Approximate values from a learned model for materials that may not exist (not simulated directly)

| Crystal | Space group | Case | Theory | Result |
|---|---|---|---|---|
| Sn | Fd-3m | dilute Ca solute | ML-DFT (r2SCAN) | dissolution energy from the elemental solute -0.15 eV |
| monoclinic Rb₃CrO₄ | No. 5 | - | ML-r2SCAN+U | effective mass (holes) 12.9 mₑ |
| trigonal NaCoS₂ | No. 164 | - | ML-DFT (r2SCAN) | m_e* 0.70 mₑ |
| Rb2V(NO)Cl5·2H2O | P21/c | - | ML-DFT (r2SCAN) | effective mass (holes) 21.4 mₑ |